crystal, space group, case, theory, remark, result
cadmium monosulfide, P6₃mc, Cd(S) defect, ML-r²SCAN+rVV10 with HSE06 band edges, further charges may be stable, transition level above valence band (0/-1) 2.44 eV
ScAl7Cr2C8, P63/mmc, -, ML-r2SCAN, -, energy of formation -0.17 eV per atom
"non-crystalline SiO₂–SrO–Al₂O₃ (67 mol% SiO₂, 26.6 mol% SrO, 6.4 mol% Al₂O₃)", -, -, an ML model of a learned potential, -, density 2.91 g/cm³
BeGa₂S₄, I4̄2m, v(S) defect, ML-HSE06, further charges may be stable, transition level above valence band (+1/0) 1.29 eV
IrO₂(110) contact to 1L-PdSe₂, -, -, ML-r²SCAN+rVV10 with HSE06 band edges, this method failed a lab check, electron barrier 1.27 eV
"BaTiO₃–Ba₀.₅Pb₀.₅SnO₃ heterointerface, strained to KSbO₃ (001)", -, -, an ML model of a dielectric-dependent hybrid+SOC, this method failed a lab check, electron barrier from the first layer into the second -0.09 eV
LaZn4Ni16Mo, P6222, -, ML-r2SCAN, -, shear modulus 73 GPa
non-crystalline Si₀.₇₈Ti₀.₂₂O₁.₄₅N₀.₃₆, -, -, ML-r²SCAN+rVV10, a learned potential made the glass, formation energy -2.58 eV/atom
RbNpSeS₂, P3̄m1, -, ML-r2SCAN, -, resistivity at 300 K 110 μΩ cm
amorphous Si14Se5S81, -, -, ML-r²SCAN+D3, a learned potential made the glass, formation energy -0.22 eV/atom
"non-crystalline Al₂O₃–Ta₂O₅–B₂O₃–SiO₂ (48.1 mol% Al₂O₃, 26 mol% Ta₂O₅, 18.3 mol% B₂O₃, 7.7 mol% SiO₂)", -, -, ML-r2SCAN, a learned potential made the glass, static dielectric constant 9.2
Ti2Ga5Ge, P4/mmm, -, ML-r2SCAN, -, bulk modulus 113 GPa
Cu2Ge3, I4/mmm, -, ML-r2SCAN, -, predicted band gap 0.00 eV
YAmV₂O₈, I4̄m2, -, ML-HSE06, -, predicted band gap 2.97 eV
"GaAs–InAlAs (In fraction 0.5625) heterointerface, strained to InP (001)", -, -, ML-HSE06+SOC, this method failed a lab check, hole barrier from the first layer into the second 0.40 eV
Ag(110) contact to 1L-GaTe, -, -, ML-r²SCAN+rVV10 with HSE06 band edges, this method failed a lab check, electron barrier 0.39 eV